Estimated by a model fitted to DFT

surrogate r2SCAN+rVV10 predicts that R-3m Bi(0001) on P21/m PbTi3O7(001) (remark: this method failed a lab check: work of separation) has a work of separation of 0.43 J/m².
surrogate r2SCAN+rVV10 predicts that a HfH₂(101)/ZnV₂O₆(001) junction (remark: this method failed a lab check: work of separation) has a work of separation of 1.95 J/m².
surrogate r2SCAN+rVV10 predicts that P-421c Pd4Se(100) on Pnma SrRuO3(100) has a work of separation of 2.06 J/m².
surrogate r2SCAN+rVV10 predicts that a Hf₂Si(001)/SrZnO₂(101) junction (remark: this method failed a lab check: work of separation) has a work of separation of 2.42 J/m².
surrogate r2SCAN+rVV10 gives a Ru(0001)/BeTe(111)A junction (remark: this method failed a lab check: work of separation) a work of separation of 2.23 J/m².
surrogate r2SCAN+rVV10 gives an IrO₂(100)/PtIn₂(111) junction a work of separation of 1.69 J/m².
surrogate r2SCAN+rVV10 gives an Yb₃Si₅(10-11)/MgCu₂(110) junction a work of separation of 2.32 J/m².
surrogate r2SCAN+rVV10 predicts that a Mg(0001)/Ti(10-10) junction has a work of separation of 2.36 J/m².
surrogate r2SCAN+rVV10 gives a NbAu₂(10-10)/FeF₂(101) junction (remark: this method failed a lab check: work of separation) a work of separation of 2.37 J/m².
surrogate r2SCAN+rVV10 predicts that a Cu₂SnTe₃(101)/Zr₂InN(0001) junction has a work of separation of 2.66 J/m².
surrogate r2SCAN+rVV10 gives a Ti₃InN(100)/PdCu₃(100) junction a work of separation of 3.51 J/m².
surrogate r2SCAN+rVV10 gives Pnma ThS2(100) on Fd-3m Si(100) a work of separation of 1.42 J/m².
surrogate r2SCAN+rVV10 gives Pm-3m Ti3AlC(111) on P-3m1 Ag2BaS2(0001) (remark: this method failed a lab check: work of separation) a work of separation of 1.96 J/m².
surrogate r2SCAN+rVV10 gives a Mo₃Ga(111)/Zr₂Se(010) junction a work of separation of 3.81 J/m².
surrogate r2SCAN+rVV10 gives a Mg(0001)/Si(110) junction (remark: this method failed a lab check: work of separation) a work of separation of 1.94 J/m².
surrogate r2SCAN+rVV10 predicts that Fd-3m PrPt2(100) on Fm-3m ZrC(100) has a work of separation of 2.47 J/m².
surrogate r2SCAN+rVV10 gives a TbZn(111)/HfC(100) junction a work of separation of 2.19 J/m².
surrogate r2SCAN+rVV10 predicts that an Y₂BiO₂(103)/MgPd(110) junction has a work of separation of 1.44 J/m².
surrogate r2SCAN+rVV10 gives P63/mmc Os(10-11) on P63/mcm Zr5Ge3(10-10) a work of separation of 5.11 J/m².
surrogate r2SCAN+rVV10 gives Fm-3m Pb(100) on I4/mmm Gd2BiO2(001) a work of separation of 1.47 J/m².
surrogate r2SCAN+rVV10 gives an Ag(100)/NaYS₂(0001) junction (remark: this method failed a lab check: work of separation) a work of separation of 0.39 J/m².
surrogate r2SCAN+rVV10 predicts that a CoAl(110)/NaTaO₃(120) (orthorhombic perovskite structure) stack (remark: this method failed a lab check: a work of adhesion's change between two substrates) has a work of separation of 0.86 J/m².
surrogate r2SCAN+rVV10 gives a V₃Sb(110)/cubic C(110) junction (remark: this method failed a lab check: work of separation) a work of separation of 6.02 J/m².
surrogate r2SCAN+rVV10 predicts that a Ti₂N(110)/VTc(100) junction has a work of separation of 5.93 J/m².